Values estimated by a neural network.

- PbLa6HfO12 in P-1: ML-r2SCAN formation enthalpy -3.5 eV atom⁻¹
- (10-10) MnGe2 surface in P6222: ML-r2SCAN surface energy γ 0.8 J m-2
- Mn5Ga6SnSe9S6 in P31m: ML-r2SCAN r2SCAN electronic dielectric constant 6.7
- 3C-SiC (110) with a RuZn3 overlayer: ML-r2SCAN with HSE06 band edges (remark: this method failed a lab check) n-SBH 0.6 eV